| compound | theory | remark | static dielectric constant |
|---|---|---|---|
| non-crystalline BaO-TiO2-La2O3 (molar ratio 90.7:6.2:3.1) | ML-DFT-r2SCAN | a learned potential made the glass | 17.9 |
| non-crystalline Li2O-SnO2-Ga2O3 (molar ratio 71.8:18.2:10) | ML-DFT-r2SCAN | a learned potential made the glass | 9.8 |
| amorphous In70Ge27Sn3 oxide | ML-DFT-r2SCAN | a learned potential made the glass | 14.1 |
| amorphous As78Ga22 oxide | ML-DFT-r2SCAN | a learned potential made the glass | 8.2 |